# Values estimated by a neural network (not simulated directly)

ML-r2SCAN predicts that SrIrPdGa$_{2}$ (space group P4/nmm) has a cohesive energy with spin-orbit coupling of 4.23 eV/atom.
ML-r2SCAN gives PrSF (space group P4/nmm) a Debye temperature of the mean phonon frequency of 401 K.